A machine-learned model estimated all of the following values to approximate the stated functional; they are not calculations or measurements. Some random noise has been added.

For one Ti atom in place of a host Ge atom in the first coordination shell of the S interstitial in Ge, we find the surrogate HSE06 binding energy (neutral pair relative to its separate neutral parts, positive if bound) to be 1.8 eV.
The entry for the Al_i defect trapped by a cluster of two Mg substituted next to a vacancy in Ge (remark: all defects neutral) records the surrogate HSE06 interstitial trapping energy as 2.82 eV.
Checked the surrogate HSE06 binding energy (neutral pair relative to its separate neutral parts, positive if bound) for Ti on a host lattice site and substitutional F on the Si site in adjacent positions in the silicon lattice and got 2.7 eV.
The surrogate HSE06 value of the pair binding strength (energy by which the neutral pair lies below its separate neutral constituents) for one O atom in an interstitial position next to Zn on a host lattice site in silicon is about 0.9 eV.
The surrogate HSE06 defect-pair binding energy (all species neutral, positive for attraction) for one Cu atom in an interstitial position paired with substitutional Ni on the Ge site at nearest-neighbour distance in SiGe is 1.62 eV.
Q: What is the surrogate HSE06 pair stabilization energy (energy saved by combining two neutral defects into a neutral complex) for SiGe, ordered as zinc blende (the real alloy is random) containing a single Zr interstitial and Zn at an interstitial site as nearest neighbours? A: about 0.77 eV.
